These calculated values have been blurred a little, so none is exact

{"compound": "GaN (gallium mononitride)", "system": "V_Ga-O_N pair", "method": "approximate HSE", "E_b for O_N⁺ + V_Ga³⁻ ⇌ (O_N-V_Ga)²⁻ (isolated defects minus complex) [eV]": 2.3}
{"compound": "GaP (gallium monophosphide)", "system": "O_P-N_P pair", "method": "approximate HSE", "E_b for N_P⁰ + O_P⁻ ⇌ (N_P-O_P)⁻ (isolated defects minus complex) [eV]": 0.51}
{"compound": "monoclinic zirconium(IV) oxide", "space_group": "P21/c, no. 14", "system": "Y_Zr-Sr_Zr pair", "method": "approximate HSE", "remark": "the host may rearrange around Sr_Zr–Y_Zr(0); the host may rearrange around Sr_Zr(+2); the host may rearrange around Y_Zr(+1)", "E_b for Fermi level at the host's own trapped hole's level (isolated defects minus complex) [eV]": 0.24}
{"compound": "sapphire (aluminum(III) oxide)", "system": "V_O-F_O pair", "method": "approximate HSE", "remark": "F_O–v_O(-2) has rearranged away from the named sites", "E_b for F_O⁻ + V_O⁻ ⇌ (F_O-V_O)²⁻ (isolated defects minus complex) [eV]": 1.48}
{"compound": "MgO (magnesium monoxide)", "system": "Na_Mg-B_Mg pair", "method": "approximate HSE", "E_b for B_Mg⁺ + Na_Mg⁰ ⇌ (B_Mg-Na_Mg)⁺ (isolated defects minus complex) [eV]": 0.77}
{"compound": "Si (elemental silicon)", "system": "In_Si-Ga_Si pair", "method": "approximate HSE", "E_b for Ga_Si⁻ + In_Si⁻ ⇌ (Ga_Si-In_Si)²⁻ (isolated defects minus complex) [eV]": -0.67}
{"compound": "quartz-type germanium(IV) oxide", "system": "N_O-F_O pair", "method": "approximate HSE", "remark": "F_O–N_O(0) has rearranged away from the named sites", "E_b for neutral pair from neutral constituents (isolated defects minus complex) [eV]": 4.03}
{"compound": "4H-carborundum", "system": "vanadium-on-silicon substitution paired with a gallium-on-silicon substitution", "method": "approximate HSE", "E_b for neutral pair from neutral constituents (isolated defects minus complex) [eV]": 0.75}
{"compound": "Ge (germanium)", "system": "O_i-S_Ge pair", "method": "approximate HSE", "E_b for S_Ge⁺ + O_i⁰ ⇌ (S_Ge-O_i)⁺ (isolated defects minus complex) [eV]": 0.24}
{"compound": "ordered Hf0.5Zr0.5O2", "space_group": "Pc, no. 7", "system": "Sr_Hf-Mg_Hf pair, alloy in an ordered configuration", "method": "approximate HSE", "remark": "the host may rearrange around Mg_Hf–Sr_Hf(+1); the host may rearrange around Mg_Hf(+1); a lower state of Mg_Hf(+1) may be missing", "E_b for Mg_Hf⁺ + Sr_Hf⁰ ⇌ (Mg_Hf-Sr_Hf)⁺ (isolated defects minus complex) [eV]": 1.29}
{"compound": "monoclinic HfO2", "space_group": "P21/c", "system": "Al on Hf's site next to Mg on Hf's site", "method": "approximate HSE", "E_b for E_F = E_v + E_g/2 (isolated defects minus complex) [eV]": -0.37}
{"compound": "bixbyite In2O3", "space_group": "Ia-3", "system": "Si on In's site next to Zn on In's site", "method": "approximate HSE", "E_b for neutral pair from neutral constituents (isolated defects minus complex) [eV]": 2.08}